Estimates, from a fitted model

For each compound: ML-estimated volume per atom V₀ [Å³]; ML-estimated Debye temperature [kelvins]
Cs3Zr7BF20 (space group R-3c) is 16.42 280
Na3WF5O2 (space group I4_1/a) is 13.55 290
InAg3Te3 is 28.1 140
Ta2STe4Br10 is 32.1 120
CdAg2Pb2F8 is 15.62 210
Sr4BiPO is 28.7 250
LiCrMoClO4 is 13.71 400
Cr6Pb8Cl32O (space group R-3) is 25.1 170
BaCa4Co2O4 is 19.48 330
Ba1.94Sr0.06PO3N is 16.22 300
KPr2NbO6 is 15.17 370
NaNb2Cu3S5 is 17.83 280
ZrPdH4NF7 (space group Pmna) is 11.03 290
GdNiGe (space group P63/mmc) is 18.32 280
SrLiMg6As5 is 22.9 360
CuPrMn2O6 is 10.84 470